Please note that all values here are machine-learned estimates of the indicated method's results, not actual calculations or measurements. Some random noise has been added.

Evaluating the pair stabilization energy (energy saved by combining two neutral defects into a neutral complex) for Sn substituting for Mo next to Cu at a site normally held by Mo in ML MoSe2 with ML-estimated hybrid DFT (HSE06) gives 1.5 eV.
Estimated binding energy E_b for neutral defects (energy released on pairing) for bromine on the tellurium site paired with nitrogen in an interstitial position (Br_Te–Nᵢ) in CdTe (cadmium telluride) (ML-estimated hybrid DFT (HSE06)): 1.5 eV.
Here the relaxed work of adhesion for a film of Sb (0001) on AlN (11-20) with 8.4 atoms of F per square nanometre at the interface (remark: this method failed its lab check) is given by ML-estimated r2SCAN+rVV10 as about 0.50 J m⁻².
In this work, the segregation energy (dopant energy at the best interface site minus that inside the semiconductor) for an interstitial Ta atom at the interface of SiGe (100) with an overlayer of Yb (remark: an idealized interface) at the ML-estimated DFT (r2SCAN) level is about -1.6 eV.
The ML-estimated r2SCAN+rVV10 impurity-modified work of separation for the Pb (111)/baddeleyite-structured ZrO2 (-111) junction incorporating Cl at 0.75 monolayer coverage (remark: this method failed a lab check: a work of adhesion's change between two substrates) is 0.82 J m⁻².
[ML-estimated hybrid DFT (HSE06)] The binding energy E$_b$ (neutral pair from neutral constituents, > 0 is attractive) for the Ba$_\text{Si}$–Pt$_\text{Si}$ center in silicon (Si) is about 1.4 eV.
Q: What is the ML-estimated hybrid DFT (HSE06) pairing energy (neutral defects, energy released on pairing) for a vacancy of Ga next to interstitial vanadium in zinc-blende GaP (F-43m)? A: about 5.2 eV.
